Crystal & Space group & Functional & Result \\
\hline
hexagonal AlLa$_3$MgSe$_7$ & P6$_3$ & ML-r2SCAN & electronic permittivity 6.80 \\
Ho$_{3}$AgO$_{6}$ & P2/m & ML-r2SCAN & electronic permittivity 5.32 \\
trigonal Li$_2$Mo$_3$O$_{20}$Zr$_5$ & P31m & ML-r2SCANh & electronic permittivity 3.93 \\
orthorhombic AsAtO$_8$P$_2$ & Cmce & ML-HSE06 & electronic permittivity 3.23 \\
orthorhombic CKNb$_3$O$_{12}$Zr & Ima2 & ML-r2SCAN & electronic permittivity by r2SCAN 4.40 \\
NaIn·2H2O & P-1 & ML-HSE06 & electronic permittivity 3.06 \\
monoclinic LaMoO$_6$Ra$_2$ & C2/m & ML-r2SCAN+U and HSE06 & electronic permittivity 4.68 \\
monoclinic Ba$_2$N$_3$V & C2/c & ML-HSE06 & electronic permittivity 6.03 \\
hexagonal FeLa$_3$MnO$_6$S$_3$ & P6$_3$/m & ML-HSE06 & electronic permittivity 6.87 \\
Hf2ON2 & Cmc21 & ML-HSE06 & electronic permittivity 5.15 \\
monoclinic F$_6$TaTl & P2/c & ML-r2SCAN & electronic permittivity 2.60 \\
hexagonal Na$_3$NpSe$_6$Y$_2$ & P6$_3$/mmc & ML-r2SCAN & electronic permittivity by r2SCAN 5.73 \\